Estimates, from a fitted model

Columns: ML-estimated band gap E_g [eV]; ML-estimated ΔH_f [eV atom⁻¹]; ML-estimated zero-frequency dielectric constant
Sr0.95Ca0.05Cl2 is 7.4 -2.87 7.3
Zn0.6Mg0.4GeP2 is 2.0 -0.32 11.2
Mg0.6Ni0.4O is 3.9 -2.36 9.9
Na2Cd0.6Zn0.4SnS4 is 2.6 -0.96 8.5
Mg0.62Mn0.38CLi2 is 1.2 -0.15 14.6
Fe0.4Ge2Bi1.6Te5 is 0.34 -0.21 96
As1.8P0.2Se3 is 1.9 -0.15 13.8
Cs2Sn0.91In0.2I5.8 is 1.2 -1.07 9.1